Values estimated by a neural network for known or invented materials (not first-principles results)

compound & space group & theory & Fermi-surface rms average of v_F [×10⁵ m/s] \\
\hline
Ni₇Ir₃O₂ (nickel iridium oxide) & Cmmm & ML-r2SCAN+rVV10 & 2.5 \\
Sc4Ru3Mn2 & P-4m2 & ML-DFT-r2SCAN & 2.4 \\
Ca4 Si1 Sn2 Y4 & I4̄m2 & ML-DFT-r2SCAN & 2.4 \\
ordered ZnFe₂Sn₀.₅Si₀.₅ & Amm2 & ML-DFT-r2SCAN & 3.8 \\
NdYC (neodymium yttrium carbide) & I4/mmm & ML-DFT-r2SCAN & 2.7 \\
LiZr2Sc2Al6Zn4 & P6/mmm & ML-DFT-r2SCAN & 4.9 \\
In3C2 & Pmma & ML-DFT-r2SCAN & 9 \\
N3 S1 Sc6 Se2 & P1̄ & ML-DFT-r2SCAN & 3.7 \\
O3Pt4Al7 & C2/m & ML-DFT-r2SCAN & 6.9 \\
Bi1 Ga1 Ge14 & F4̄3m & ML-DFT-r2SCAN & 3.9 \\
Cu6AgAu & Cm & ML-DFT-r2SCAN & 11 \\
UTcTi₃ intermetallic & R3m & ML-DFT-r2SCAN & 2.0 \\
ScVTe3 & P21/m & ML-r2SCAN+rVV10 & 2.0 \\
Be₃₄Cr₇Ga₃Rh₆ intermetallic & Cm & ML-DFT-r2SCAN & 2.3 \\
Ba2EuSe3 & P-3m1 & ML-r2SCAN+rVV10 & 1.5 \\
Ca2Ir2Si2Co & C2/m & ML-DFT-r2SCAN & 3.7 \\
Mg₁₄AuGa intermetallic & Amm2 & ML-DFT-r2SCAN & 8 \\
Fe1 Mo2 Ni2 O2 Ru1 & P1̄ & ML-DFT-r2SCAN & 2.0 \\
Au4 Ba4 Ca6 Ga18 Zn3 Zr1 & R3̄m & ML-DFT-r2SCAN & 4.0 \\
Sr2AlCrFe8As3Rh4 & P4/nmm & ML-DFT-r2SCAN & 2.7 \\
Au12 Mg2 Ni3 Pd1 Y10 & R3̄ & ML-DFT-r2SCAN & 3.7 \\
CrAu₁₂Ti₃ intermetallic & P4/mmm & ML-DFT-r2SCAN & 3.9 \\
CrTi₃O₈ (chromium titanium oxide) & Pmmm & ML-DFT-r2SCAN & 1.4 \\
Cu2 Ga3 Ir2 K6 Y4 & P3̄1m & ML-DFT-r2SCAN & 3.1 \\